Q: What does ML-r2SCAN+rVV10 give for Ba₀.₁₉W₀.₀₈C₀.₇₃ glass (density 2.219 g/cm³) (remark: a learned potential made the glass)?
A: The Young's modulus E is 97 GPa.

Task: estimate the ML-r2SCAN+rVV10 result for Ca₀.₂₇Ni₀.₁₃Se₀.₆ glass (remark: a learned potential made the glass).
Answer: Young's modulus E 33.4 GPa

Q: What does ML-r2SCAN meta-GGA give for Ti₀.₀₇P₀.₁₄N₀.₇₉ glass (remark: a learned potential made the glass; the modulus is about 15% above a fully relaxed glass's)?
A: The Young's modulus E is 65 GPa.

Q: What does ML-r2SCAN+rVV10 give for In₀.₆Zn₀.₂₉Hf₀.₁₁O₁.₄₁ glass (remark: a learned potential made the glass)?
A: The Young's modulus E is 109 GPa.

Q: What does ML-r2SCAN+rVV10 give for Ga₀.₁₃As₀.₂₄Te₀.₂₈S₀.₃₅ glass (remark: a learned potential made the glass)?
A: The Young's modulus E is 23.3 GPa.

Task: estimate the ML-r2SCAN+rVV10 result for amorphous La55Ni45 oxide (remark: a learned potential made the glass).
Answer: Young's modulus E 81 GPa

Q: What does ML-r2SCAN+rVV10 give for Hf₀.₅₁Na₀.₄₉O₁.₂₆₅ glass (remark: a learned potential made the glass)?
A: The Young's modulus E is 83 GPa.

Q: What does ML-r2SCAN+rVV10 give for Al₀.₇₉Si₀.₁₂Ti₀.₀₉O₁.₆ glass (remark: a learned potential made the glass)?
A: The Young's modulus E is 145 GPa.

Task: estimate the ML-r2SCAN+rVV10 result for As₀.₂₃Te₀.₂₆Se₀.₅₁ glass (remark: a learned potential made the glass).
Answer: Young's modulus E 15.8 GPa

Task: estimate the ML-r2SCAN meta-GGA result for glassy Cu₀.₆₆W₀.₃₄ (remark: a learned potential made the glass; the modulus is about 15% above a fully relaxed glass's).
Answer: Young's modulus E 129 GPa

Q: What does ML-r2SCAN+rVV10 give for Si-H-N glass (38 at.% H and 16 at.% N, balance Si, density 2.066 g/cm³) (remark: a learned potential made the glass)?
A: The Young's modulus E is 75 GPa.

Q: What does ML-r2SCAN meta-GGA give for Zr₀.₄₃Ni₀.₁₇Si₀.₂₃B₀.₁₇ glass (remark: a learned potential made the glass; the modulus is about 15% above a fully relaxed glass's)?
A: The Young's modulus E is 142 GPa.

Task: estimate the ML-r2SCAN+rVV10 result for silicon lanthanum oxynitride glass (La/(Si+La) = 0.06, N/(N+O) = 0.72) (remark: a learned potential made the glass).
Answer: Young's modulus E 193 GPa

Q: What does ML-r2SCAN+rVV10 give for tungsten zirconium oxynitride glass (Zr/(W+Zr) = 0.45, N/(N+O) = 0.3) (remark: a learned potential made the glass)?
A: The Young's modulus E is 105 GPa.

Task: estimate the ML-r2SCAN meta-GGA result for glassy Zr₀.₆₉Ta₀.₂₄P₀.₀₇ (remark: a learned potential made the glass; the modulus is about 15% above a fully relaxed glass's).
Answer: Young's modulus E 86 GPa

Task: estimate the ML-r2SCAN+rVV10 result for Co₀.₄₈N₀.₄₇H₀.₀₅ glass (density 2.957 g/cm³) (remark: a learned potential made the glass).
Answer: Young's modulus E 268 GPa

Q: What does ML-r2SCAN+rVV10 give for amorphous Sn<sub>22.6</sub>Ga<sub>9.1</sub>Si<sub>3.1</sub>O<sub>65.2</sub> (remark: a learned potential made the glass)?
A: The Young's modulus E is 122 GPa.

Task: estimate the ML-r2SCAN+rVV10 result for Ge₀.₅₁Sb₀.₁₅Te₀.₂₁S₀.₁₃ glass (remark: a learned potential made the glass).
Answer: Young's modulus E 39.5 GPa

Task: estimate the ML-r2SCAN+rVV10 result for Sn₀.₄₈Zn₀.₂₁Mg₀.₂Al₀.₁₁O₁.₅₃₅ glass (remark: a learned potential made the glass).
Answer: Young's modulus E 126 GPa

Task: estimate the ML-r2SCAN+rVV10 result for As₀.₃₇Te₀.₃₅Se₀.₂₈ glass (remark: a learned potential made the glass).
Answer: Young's modulus E 17.2 GPa

Task: estimate the ML-r2SCAN+rVV10 result for Ge₀.₉₃Ca₀.₀₇O₁.₉₃ glass (remark: a learned potential made the glass).
Answer: Young's modulus E 49.0 GPa

Q: What does ML-r2SCAN+rVV10 give for Al₀.₇₆La₀.₁₆Si₀.₀₈O₁.₅₄ glass (remark: a learned potential made the glass)?
A: The Young's modulus E is 121 GPa.

Task: estimate the ML-r2SCAN+rVV10 result for amorphous Ti84Hf16 oxynitride with 50% N (remark: a learned potential made the glass).
Answer: Young's modulus E 161 GPa

Task: estimate the ML-r2SCAN meta-GGA result for glassy Ta₀.₅₆Mo₀.₄₄ (remark: a learned potential made the glass; the modulus is about 15% above a fully relaxed glass's).
Answer: Young's modulus E 151 GPa

Task: estimate the ML-r2SCAN+rVV10 result for In₀.₄₃Zn₀.₄₄Al₀.₁₃O₁.₂₈ glass (remark: a learned potential made the glass).
Answer: Young's modulus E 104 GPa

Task: estimate the ML-r2SCAN+rVV10 result for amorphous Si60B27Al7Sr6 oxide (remark: a learned potential made the glass).
Answer: Young's modulus E 52.5 GPa

Q: What does ML-r2SCAN+rVV10 give for Sb₀.₁₅Te₀.₆Se₀.₂₅ glass (remark: a learned potential made the glass)?
A: The Young's modulus E is 19.2 GPa.

Q: What does ML-r2SCAN+rVV10 give for As–Se glass (70 at.% As and 30 at.% Se) (remark: a learned potential made the glass)?
A: The Young's modulus E is 20.1 GPa.

Q: What does ML-r2SCAN meta-GGA give for glassy Mo₀.₇₆Mg₀.₂₄ (remark: a learned potential made the glass; the modulus is about 15% above a fully relaxed glass's)?
A: The Young's modulus E is 122 GPa.

Task: estimate the ML-r2SCAN+rVV10 result for amorphous Sb53Te19Hf15Bi13 oxide (remark: a learned potential made the glass).
Answer: Young's modulus E 70 GPa

Task: estimate the ML-r2SCAN+rVV10 result for silicon strontium oxynitride glass (Sr/(Si+Sr) = 0.06, N/(N+O) = 0.73) (remark: a learned potential made the glass).
Answer: Young's modulus E 189 GPa

Task: estimate the ML-r2SCAN meta-GGA result for amorphous Si77P12Co11 (remark: a learned potential made the glass; the modulus is about 15% above a fully relaxed glass's).
Answer: Young's modulus E 105 GPa